Estimates, from a fitted model

Columns: ML-estimated bandgap [eV]; ML-estimated formation enthalpy [eV/atom]
Ba2Sn0.25C0.75O4 | 4.41 -2.7
Li2InAlTe4 | 2.11 -0.76
Lu0.33Tb0.67VO4 | 3.55 -3.2
GeAsS | 1.87 -0.29
CuH10C6S | 2.88 0.01
Ni0.97Al0.03O | 3.84 -1.3
Na0.75Se0.25 | 2.21 -0.9
Ge2As2S4.7O0.3 | 2.35 -0.34